Predictions of a model fitted to DFT

AgHgBeInTe4 (I-4, no. 82), La atom occupying an Ag lattice site (LaAg) / ML-DD-RSH-CAM (remark: further charges may be stable) / (-/0) charge transition level above the VBM: 1.6 eV
TeSe (P1, no. 1), I atom occupying a Se lattice site (ISe) / ML-HSE06 (remark: further charges may be stable) / (-/0) charge transition level above the VBM: 0.9 eV
ZnGa2Te4 (I-4, no. 82), Ag atom occupying a Ga lattice site (AgGa) / ML-HSE06 (remark: further charges may be stable) / (-/0) charge transition level above the VBM: 0.2 eV
CdZnSe2 (Pmn21), Li on Cd's site / ML-HSE06 (remark: further charges may be stable) / (-/0) charge transition level above the VBM: 0.1 eV